Estimated by a model fitted to DFT

Formula; Space group; System; Method; Result
wurtzite AlN; -; vacancy on the Al sublattice and substitutional As on the N site side by side; ML-predicted HSE06; binding energy for E_F pinned at mid-gap 3.32 eV
α-Al2O3; R-3c; beryllium replacing an aluminum atom next to a lithium atom occupying an aluminum site; ML-estimated HSE06; Fermi-level-dependent binding energy at the conduction band's bottom -0.94 eV
quartz (SiO2); P3221; complex of Ca at a Si site and an extra, interstitial F atom; surrogate HSE06; binding energy (positive if they attract) (Fermi level at the conduction band's bottom) -0.82 eV